# Machine-learning estimates for materials that may not exist (not simulated directly)

Within ML-r2SCAN meta-GGA, a (010)-oriented orthorhombic Be6OsFe8Si9 surface (Cmmm, orthorhombic) is found to have an electron work function of 4.7 eV. Within ML-r2SCAN meta-GGA, a (30-31)-oriented hexagonal In3BaLi2 surface (P6/mmm, hexagonal) is found to have an electron work function of 3.2 eV.